Estimates for ideal, clean interfaces

Formula; Method; Remark; Work per unit area to separate the interface into two free surfaces [J/m2]
cubic SnTe(100) with a CaCu5-type ThIr5(0001) overlayer; estimated r2SCAN+rVV10; this method failed a lab check: work of separation; 2.8
orthorhombic MoO3(100) with a hexagonal Tm(0001) overlayer; estimated r2SCAN+rVV10; this method failed a lab check: work of separation; 5
cubic SrZrO3(110) with a cubic MgAl2O4(110) overlayer; estimated r2SCAN+rVV10; -; 2.9
D019 Ti3Al(10-10) with an orthorhombic V6Si5(010) overlayer; estimated r2SCAN+rVV10; -; 4.5
P63/m Nb3S4(10-10) on Pm-3m TbMg(110); estimated r2SCAN+rVV10; -; 2.2
trigonal GaPO4(0001) with an orthorhombic PdGe(101) overlayer; estimated r2SCAN+rVV10; this method failed a lab check: work of separation; 1.6
hexagonal LaCu2(10-11) with a cubic PtAl(110) overlayer; estimated r2SCAN+rVV10; -; 2.9
P21/c Pt5Se4(001) on Pn-3m SiC2N4(110); estimated r2SCAN+rVV10; this method failed a lab check: work of separation; 0.3
I41/a SrMoO4(101) on I4/mmm Ca4As2O(101); estimated r2SCAN+rVV10; -; 0.8
orthorhombic Ca2Sn(100) with a rhombohedral KNdTe2(10-14) overlayer; estimated r2SCAN+rVV10; -; 0.8
tetragonal YB4(100) with a cubic HfRu(111) overlayer; estimated r2SCAN+rVV10; -; 3.5
monoclinic La2Si2O7(001) with a cubic K2Pt(111) overlayer; estimated r2SCAN+rVV10; -; 1.1
trigonal La2O3(0001) with a cubic YPd3(100) overlayer; estimated r2SCAN+rVV10; this method failed a lab check: work of separation; 1.2
TiSi2(001) [Cmcm] with a cubic TaN(100) overlayer; estimated r2SCAN+rVV10; -; 2.3
antifluorite K2S(110) with a hexagonal ScB2(11-20) overlayer; estimated r2SCAN+rVV10; this method failed a lab check: work of separation; 1.2
cubic CoCr2O4(110) with a B2 LiTl(110) overlayer; estimated r2SCAN+rVV10; this method failed a lab check: work of separation; 2.1